Within ML-r2SCAN, GaCa<sub>6</sub>N<sub>5</sub> [#193] (at 300 K) is found to have a lattice thermal conductivity κ<sub>l</sub> in the absence of isotopic disorder of 4.2 W m⁻¹ K⁻¹. AgCs<sub>5</sub>Sb<sub>2</sub> [#166] was studied in ML-r2SCAN, where its isotropic average of the lattice thermal conductivity tensor at 300 K without isotopic disorder (phonon Boltzmann equation, r2SCAN meta-GGA) equals 0.34 W m⁻¹ K⁻¹. PaRbSe<sub>2</sub>S [#123] (at 300 K) was studied in ML-r²SCAN+rVV10, where its lattice thermal conductivity κ<sub>l</sub> in the absence of isotopic disorder equals 2.01 W m⁻¹ K⁻¹. Within ML-r2SCAN, Mg4Se3O [R3m] is found to have an isotropic average of the lattice thermal conductivity tensor at 300 K without isotopic disorder (phonon Boltzmann equation, r2SCAN meta-GGA) of 11.2 W m⁻¹ K⁻¹. Within ML-r²SCAN+U, lanthanum cobalt oxide [#14] (at 300 K) is found to have a lattice thermal conductivity κ<sub>l</sub> in the absence of isotopic disorder of 3.6 W m⁻¹ K⁻¹. Lu<sub>2</sub>SCl<sub>4</sub> [#52] (at 300 K) was studied in ML-r2SCAN, where its lattice thermal conductivity κ<sub>l</sub> in the absence of isotopic disorder equals 1.30 W m⁻¹ K⁻¹. MgZn3Te4 [I-42m] (at 300 K) was studied in ML-r²SCAN+rVV10, where its lattice thermal conductivity κ<sub>l</sub> in the absence of isotopic disorder equals 13.1 W m⁻¹ K⁻¹. Within ML-r2SCAN, BiGa<sub>16</sub>As<sub>15</sub> [#217] is found to have an isotropic average of the lattice thermal conductivity tensor at 300 K without isotopic disorder (phonon Boltzmann equation, r2SCAN meta-GGA) of 22.2 W m⁻¹ K⁻¹.